Estimates, from a fitted model

# ML-estimated thermal conductivity [W/(m K)]
Ca$_2$O$_7$Zr$_2$ is 3.2
Sr$_2$Co(PSe$_4$)$_2$·2H$_2$O is 0.9
La0.95W0.05IrGe3 is 17
Dy2Zr2O7 (space group Fd-3m) is 1.9
Pb$_{0.97}$Sn$_{0.03}$S is 1.8
CrSnTe$_3$ is 1.2
HfNiSb is 11
AlBe3Sb is 24